Estimates, from a fitted model

For each compound: ML-estimated refractive index; ML-estimated highest zone-centre phonon frequency [cm⁻¹]; ML-estimated formation enthalpy [eV/atom]; ML-estimated thermal conductivity [W/(m K)]
Pr2W4O11: 2.39, 780, -2.61, 3.84
Ba3Al2H12Cl12 (Ia-3d): 1.64, 1800, -1.38, 1.08
RbY(WS4)2: 2.51, 490, -1.05, 1.49
(NH4)2PtF4: 1.58, 2700, -1.03, 1.86
RbPdCl3: 1.94, 330, -1.35, 1.23
KDyO2: 1.83, 470, -3.08, 5.1
monoclinic Ca3TiCoO6 (#15): 2.07, 710, -2.99, 1.82
Sr2K2S3O12: 1.56, 1200, -2.34, 1.36
CdS0.7Se0.3O4: 1.70, 1200, -1.47, 2.69
EuTiO3Cl: 2.08, 740, -3.24, 3.31
Zr3Si2(PbO3)5: 2.25, 970, -2.55, 1.47
Cu2AsHS5: 2.66, 1300, -0.19, 1.64
Ba(HCl2)2: 1.64, 1400, -1.78, 1.09
Na3MnCdAsO7: 1.85, 780, -1.81, 1.59
LuMn2BTe2S3: 2.96, 740, -1.01, 1.39
cubic Co0.96Mg0.04F3 (#221): 1.66, 590, -2.18, 4.15
CuSeO4: 1.87, 940, -0.82, 3.10
Hg0.4Cd0.6S: 2.53, 310, -0.54, 1.85
Rb2CuBr4(H2O)2: 1.71, 2200, -1.20, 0.88
CaK2O6Si2: 1.58, 1000, -3.03, 1.97
Rb0.97Cs0.03NiF3: 1.52, 420, -2.60, 4.18
rhombohedral MgRuF6 (#148): 1.55, 650, -2.66, 3.12
RbNaSO4: 1.50, 1200, -2.09, 1.28
Na7Bi2B13H4O28: 1.65, 2000, -2.24, 1.62